Predictions of a model fitted to DFT for possibly hypothetical materials.

interface between amorphous La0.8Tb0.2O1.09N0.27 and GaN
functional: ML-r2SCAN with hybrid band edges
remark: a learned potential made the glass; this method failed a lab check; 4f levels left out
band offset CBM(insulator) − CBM(semiconductor): 0.85 eV

interface between amorphous Y0.6Ba0.4Se1.11N0.12 and Si
functional: ML-r2SCAN with hybrid band edges
remark: a learned potential made the glass; this method failed a lab check
band offset CBM(insulator) − CBM(semiconductor): 1.11 eV

interface between amorphous Al0.7Ta0.3O1.54N0.17 and WSe2 monolayer
functional: ML-r2SCAN with hybrid band edges
remark: a learned potential made the glass; this method failed a lab check
band offset CBM(insulator) − CBM(semiconductor): 0.88 eV

interface between amorphous SiO1.45N0.36 and GaP
functional: ML-r2SCAN with hybrid band edges
remark: a learned potential made the glass; this method failed a lab check
band offset CBM(insulator) − CBM(semiconductor): 3.08 eV